Predictions of a model fitted to DFT (not first-principles results).

We ran ML-r²SCAN on the Sr3Si/ZrO2 interface (remark: a learned potential made the glass) and found that its unrelaxed W_sep is 2.99 J/m².